Output of a DFT surrogate for possibly hypothetical materials (not simulated directly).

compound & space group & method & estimated V(dE_g/dV) [eV] \\
\hline
Al2In4SbAsP4 & P-1 & ML-r2SCAN+rVV10 & -4.19 \\
SnAg$_{2}$GeS$_{4}$ & Pmn2$_{1}$, orthorhombic & ML-r2SCAN+rVV10 & 1.59 \\
PdCs$_{2}$F$_{6}$ & P4$_{2}$/mnm, tetragonal & ML-r²SCAN & 0.16 \\
Al$_{6}$ScN$_{7}$ & P6$_{3}$, hexagonal & ML-r²SCAN & -4.17 \\
LiCs$_{2}$I$_{3}$ & R$\bar{3}$, rhombohedral & ML-r2SCAN+rVV10 & -2.45 \\
SiO$_{4}$Se & Ima2, orthorhombic & ML-r²SCAN & 0.41 \\
Ca5V3O12F & P63/m & ML-r²SCAN & -0.60 \\
Cu$_{2}$Mg$_{3}$O$_{4}$F$_{2}$ & I4/mmm, tetragonal & ML-r²SCAN & -0.23 \\
YCrO$_{5}$H & P2$_{1}$/c, monoclinic & ML-r²SCAN & 0.85 \\
SrCaMgAs2 & Cmc21 & ML-r2SCAN+rVV10 & 3.20 \\
Bi$_{2}$Zn$_{2}$O$_{2}$Te$_{3}$ & C2/m, monoclinic & ML-r2SCAN+rVV10 & 1.78 \\